Estimated by a model fitted to DFT

Ac (110) on Si (111) was studied in ML-predicted r2SCAN+rVV10 (remark: this method failed a lab check: work of separation), where its work of separation equals 2.49 J/m².
Within ML-predicted r2SCAN+rVV10, Pm-3m LaCd(110) on Fm-3m RaF2(111) (remark: this method failed a lab check: work of separation) is found to have a work of separation of 0.78 J/m².
BeAl2O4 (100) covered by Al (111) was studied in ML-predicted r2SCAN+rVV10 (remark: this method failed a lab check: a work of adhesion's change between two substrates), where its work of separation equals 1.43 J/m².
Within ML-predicted r2SCAN+rVV10, Mo-terminated Mo3Si (110) covered by In (101) (remark: this method has passed no lab check, and failed one on pairs that react) is found to have a work of separation of 3 J/m².
Within ML-predicted r2SCAN+rVV10, AlTaO4 (010) on ScAuSn (100) is found to have a work of separation of 1.73 J/m².
Within ML-predicted r2SCAN+rVV10, ZrB2 (0001) on Na (110) is found to have a work of separation of 1.98 J/m².
PbSe (110) on GeS (001) was studied in ML-predicted r2SCAN+rVV10, where its work of separation equals 0.37 J/m².
V2C (110) covered by Al (001) was studied in ML-predicted r2SCAN+rVV10 (remark: this method has passed no lab check, and failed one on pairs that react), where its work of separation equals 3.84 J/m².
CaMg2Sb2 (0001) on Mg3Sb2 (10-11) was studied in ML-predicted r2SCAN+rVV10, where its work of separation equals 0.95 J/m².
P63/mmc AlTi4N3(0001) on Pmc21 AlGaN2(010) [wurtzite (10-10)] was studied in ML-predicted r2SCAN+rVV10 (remark: this method failed a lab check: work of separation), where its work of separation equals 3.36 J/m².
Within ML-predicted r2SCAN+rVV10, ScSi (111) on InS (010) (remark: this method failed a lab check: work of separation) is found to have a work of separation of 1.64 J/m².
ZnIn2Se4 (100) on AlInP2 (100) [zincblende (110)] was studied in ML-predicted r2SCAN+rVV10, where its work of separation equals 0.73 J/m².
Within ML-predicted r2SCAN+rVV10, La10Si8O3 (10-10) on ErMg (111) is found to have a work of separation of 2.09 J/m².
Sb2Te (0001) on Pd4S (001) was studied in ML-predicted r2SCAN+rVV10, where its work of separation equals 2.23 J/m².
HfTe5 (021) on AlB2 (0001) was studied in ML-predicted r2SCAN+rVV10, where its work of separation equals 1.04 J/m².
Within ML-predicted r2SCAN+rVV10, ErMg (111) on ScGe (111) is found to have a work of separation of 2.12 J/m².
Within ML-predicted r2SCAN+rVV10, Cu2HgSiS4 (010) on Nb2O5 (001) is found to have a work of separation of 0.48 J/m².
Within ML-predicted r2SCAN+rVV10, CdCl2 (0001) on Cs2TeBr6 (111) is found to have a work of separation of 0.2 J/m².
Within ML-predicted r2SCAN+rVV10, hexagonal Co (10-11) on YPt3 (110) is found to have a work of separation of 3.86 J/m².
In4Te3 (010) on ScPdSb (100) was studied in ML-predicted r2SCAN+rVV10, where its work of separation equals 0.74 J/m².
Fm-3m NbN(100) on P63/mmc Pr(0001) was studied in ML-predicted r2SCAN+rVV10, where its work of separation equals 2.26 J/m².
Within ML-predicted r2SCAN+rVV10, W2B (101) on TaVO5 (100) (remark: this method failed a lab check: work of separation) is found to have a work of separation of 2.03 J/m².
Within ML-predicted r2SCAN+rVV10, Tm2O3 (110) on Cs2P3 (100) is found to have a work of separation of 0.67 J/m².
Within ML-predicted r2SCAN+rVV10, Ta2C (01-11) on CoSi2 (111) is found to have a work of separation of 3.41 J/m².